Surrogate-model predictions

Compound	Theory	Remark	Ideal work of separation [J/m2]
aluminum(100)/titanium monosilicide (210) interface	estimated r2SCAN+rVV10	-	2.18
Li(110) on Ta-ended Ta2AlC(0001) (211 MAX structure)	estimated r2SCAN+rVV10	this method has passed no lab check, and failed one on pairs that react	2.31
Cmcm SrSn(111) on Pnma Cr3C(011)	estimated r2SCAN+rVV10	-	2.24
lead selenide (100)/Ba$_{2}$ZnN$_{2}$(001) interface	estimated r2SCAN+rVV10	-	1
V$_{3}$B$_{4}$(110)/rubidium hydride (100) interface	estimated r2SCAN+rVV10	this method failed a lab check: work of separation	0.98
cobalt monosilicide (100)/phosphorus(010) interface	estimated r2SCAN+rVV10	this method failed a lab check: work of separation	1.33
lanthanum niobate (22$\bar{1}$)/Zn$_{3}$Mo$_{2}$O$_{9}$(001) interface	estimated r2SCAN+rVV10	-	1.19
bcc tungsten(111)/SrTiN$_{2}$(001) interface	estimated r2SCAN+rVV10	this method failed a lab check: work of separation	2.07
trivanadium silicide (100)/ruthenium ditelluride (100) interface	estimated r2SCAN+rVV10	this method failed a lab check: work of separation	2.77
Pm-3m Ti3AlC(110) on Pnnm RuSb2(010)	estimated r2SCAN+rVV10	this method failed a lab check: work of separation	2.96
titanium aluminum carbide 312 (0001)/NbBO$_{4}$(100) interface	estimated r2SCAN+rVV10	this method failed a lab check: work of separation	3.62
molybdenum(110)/lutetium pyrosilicate (110) interface	estimated r2SCAN+rVV10	this method failed a lab check: work of separation	1.28
YbHg(110)/Ta$_{3}$B$_{2}$(110) interface	estimated r2SCAN+rVV10	-	2.8
P63/mmc Dy(10-11) on Im-3m Na(110)	estimated r2SCAN+rVV10	-	0.95
molybdenum(100)/Ga$_{4}$GeO$_{8}$(001) interface	estimated r2SCAN+rVV10	this method failed a lab check: work of separation	2.87
R3m GeTe(11-20) on P2/c ScTaO4(110)	estimated r2SCAN+rVV10	-	0.46
dysprosium(0001)/YNiSb(110) interface	estimated r2SCAN+rVV10	this method failed a lab check: work of separation	2.29
Pm-3m HfRu(110) on Pmmn RuB2(110)	estimated r2SCAN+rVV10	-	5.03
Ta$_{2}$GaC(0001)/TmTl(110) interface	estimated r2SCAN+rVV10	-	3.17
SrCu$_{2}$O$_{2}$(100)/MgO$_{2}$H$_{2}$(0001) interface	estimated r2SCAN+rVV10	-	0.62
mercuric iodide (001)/distrontium germanide (100) interface	estimated r2SCAN+rVV10	-	1.51
cobalt distannide (110)/barium carbonate (001) interface	estimated r2SCAN+rVV10	this method failed a lab check: work of separation	0.43
Ta$_{3}$S$_{2}$(010)/titanium disilicide (111) [Fddd] interface	estimated r2SCAN+rVV10	-	0.64
P63/mmc Mg(0001) on Pm-3m LiTl(110)	estimated r2SCAN+rVV10	-	1.21